P-4m2 InGaP2(001) [zincblende (100)]/F-43m GaSb(110) interface / ML-r2SCAN+rVV10 (remark: this method failed a lab check) / work of separation 0.82 J/m2
Cr in Fm-3m, dilute Mo solute / ML-r²SCAN / E_sol relative to the pure solute element 0.56 eV
caesium bismuth bromide in No. 164, Pb_Bi defect, growth conditions most conducive to defect formation / ML-r2SCAN+rVV10 with HSE06 band edges (remark: further charges may be stable) / defect formation energy at mid-gap 0.24 eV
Sr3Au4 in R-3 / ML-r²SCAN / Drude plasma energy ħΩ_p 3.05 eV
Cu8OsSi3Se12 in P1, Dy on Se's site / ML-HSE (remark: further charges may be stable; 4f levels left out) / donor level (+1/0) above Ev 0.62 eV
Zr2AgSn in No. 123 / ML-r²SCAN / estimated electronic band gap 0.00 eV
ZnBeSe2(001) slab in No. 8 / ML-r2SCAN+rVV10 / ionization potential (IP) 6.03 eV
Sc5Pt2 in C2/c / ML-GGA-PBEsol / electrical resistivity at 300 K 208 μΩ·cm